Output of a DFT surrogate for real and hypothetical materials:

Cd0.9375Mg0.0625Se/In0.125Al0.875As0.125Sb0.875 on AlAs0.25Sb0.75(001) by ML-HSE06 + spin-orbit coupling (remark: this method failed a lab check) → conduction band discontinuity ΔE$_{c}$ (positive if higher in In$_{0.125}$Al$_{0.875}$As$_{0.125}$Sb$_{0.875}$) 1.2 eV
In0.4375Ga0.5625As0.875P0.125/Al0.25Ga0.75As0.25P0.75 on GaAs(001) by ML-HSE06 + spin-orbit coupling (remark: this method failed a lab check) → conduction band discontinuity ΔE$_{c}$ (positive if higher in Al$_{0.25}$Ga$_{0.75}$As$_{0.25}$P$_{0.75}$) 0.4 eV
junction between Si$_{1-x}$Ge$_{x}$ (x = 0.90625) and Si$_{1-x}$Ge$_{x}$ (x = 0.15625), coherently strained to (001)-oriented Ge by ML-HSE06 + spin-orbit coupling (remark: this method failed a lab check) → conduction band discontinuity ΔE$_{c}$ (positive if higher in Si$_{0.84375}$Ge$_{0.15625}$) -0.7 eV
junction between GaAs$_{1-x}$P$_{x}$ (x = 0.125) and Si$_{1-x}$Ge$_{x}$ (x = 0.03125), coherently strained to (001)-oriented GaAs by ML-HSE06 + spin-orbit coupling (remark: this method failed a lab check) → conduction band discontinuity ΔE$_{c}$ (positive if higher in Si$_{0.96875}$Ge$_{0.03125}$) -0.7 eV
junction between In$_{x}$Ga$_{1-x}$Sb (x = 0.4375) and InAs, coherently strained to (001)-oriented AlAs$_{0.1875}$Sb$_{0.8125}$ by ML-HSE06 + spin-orbit coupling (remark: this method failed a lab check) → conduction band discontinuity ΔE$_{c}$ (positive if higher in InAs) -0.8 eV
junction between Ge$_{1-x}$Sn$_{x}$ (x = 0.0625) and Si$_{1-x}$Ge$_{x}$ (x = 0.53125), coherently strained to (110)-oriented Ge by ML-HSE06 + spin-orbit coupling (remark: this method failed a lab check) → conduction band discontinuity ΔE$_{c}$ (positive if higher in Si$_{0.46875}$Ge$_{0.53125}$) 0.0 eV
Al0.0625Ga0.9375Sb/In0.25Al0.625Ga0.125As0.375Sb0.625 on InAs(110) by ML-HSE06 + spin-orbit coupling (remark: this method failed a lab check) → conduction band discontinuity ΔE$_{c}$ (positive if higher in In$_{0.25}$Al$_{0.625}$Ga$_{0.125}$As$_{0.375}$Sb$_{0.625}$) 0.1 eV
junction between Cd$_{x}$Mg$_{1-x}$Se (x = 0.875) and InAs$_{0.4375}$P$_{0.375}$Sb$_{0.1875}$, coherently strained to (001)-oriented InP by ML-HSE06 + spin-orbit coupling (remark: this method failed a lab check) → conduction band discontinuity ΔE$_{c}$ (positive if higher in InAs$_{0.4375}$P$_{0.375}$Sb$_{0.1875}$) -0.1 eV
junction between Al$_{0.4375}$Ga$_{0.5625}$P$_{0.6875}$Sb$_{0.3125}$ and Al$_{x}$Ga$_{1-x}$P (x = 0.9375), coherently strained to (001)-oriented In$_{0.3125}$Ga$_{0.6875}$P by ML-HSE06 + spin-orbit coupling (remark: this method failed a lab check) → conduction band discontinuity ΔE$_{c}$ (positive if higher in Al$_{0.9375}$Ga$_{0.0625}$P) -0.4 eV
junction between In$_{0.8125}$Ga$_{0.1875}$As$_{0.5625}$P$_{0.4375}$ and AlAs$_{1-x}$Sb$_{x}$ (x = 0.75), coherently strained to (001)-oriented AlAs$_{0.1875}$Sb$_{0.8125}$ by ML-HSE06 + spin-orbit coupling (remark: this method failed a lab check) → conduction band discontinuity ΔE$_{c}$ (positive if higher in AlAs$_{0.25}$Sb$_{0.75}$) 1.0 eV
junction between Al$_{0.6875}$Ga$_{0.3125}$P$_{0.625}$Sb$_{0.375}$ and GaAs$_{1-x}$P$_{x}$ (x = 0.6875), coherently strained to (001)-oriented GaAs by ML-HSE06 + spin-orbit coupling (remark: this method failed a lab check) → conduction band discontinuity ΔE$_{c}$ (positive if higher in GaAs$_{0.3125}$P$_{0.6875}$) 0.1 eV
junction between InP$_{1-x}$Sb$_{x}$ (x = 0.3125) and In$_{0.5625}$Ga$_{0.4375}$As$_{0.625}$Sb$_{0.375}$, coherently strained to (001)-oriented GaSb by ML-HSE06 + spin-orbit coupling (remark: this method failed a lab check) → conduction band discontinuity ΔE$_{c}$ (positive if higher in In$_{0.5625}$Ga$_{0.4375}$As$_{0.625}$Sb$_{0.375}$) -0.1 eV
junction between AlAs$_{1-x}$Sb$_{x}$ (x = 0.5) and In$_{x}$Ga$_{1-x}$As (x = 0.5), coherently strained to (001)-oriented GaP$_{0.375}$Sb$_{0.625}$ by ML-HSE06 + spin-orbit coupling (remark: this method failed a lab check) → conduction band discontinuity ΔE$_{c}$ (positive if higher in In$_{0.5}$Ga$_{0.5}$As) -0.8 eV
junction between In$_{x}$Ga$_{1-x}$As (x = 0.5) and Zn$_{0.125}$Mg$_{0.875}$S$_{0.875}$Se$_{0.125}$, coherently strained to (110)-oriented In$_{0.3125}$Ga$_{0.6875}$As by ML-HSE06 + spin-orbit coupling (remark: this method failed a lab check) → conduction band discontinuity ΔE$_{c}$ (positive if higher in Zn$_{0.125}$Mg$_{0.875}$S$_{0.875}$Se$_{0.125}$) 0.8 eV
junction between In$_{0.625}$Al$_{0.375}$As$_{0.6875}$P$_{0.3125}$ and In$_{x}$Al$_{1-x}$Sb (x = 0.1875), coherently strained to (001)-oriented In$_{0.375}$Ga$_{0.625}$As by ML-HSE06 + spin-orbit coupling (remark: this method failed a lab check) → conduction band discontinuity ΔE$_{c}$ (positive if higher in In$_{0.1875}$Al$_{0.8125}$Sb) 0.2 eV
junction between CdTe and AlSb, coherently strained to (001)-oriented InAs$_{0.5}$Sb$_{0.5}$ by ML-HSE06 + spin-orbit coupling (remark: this method failed a lab check) → conduction band discontinuity ΔE$_{c}$ (positive if higher in AlSb) 0.5 eV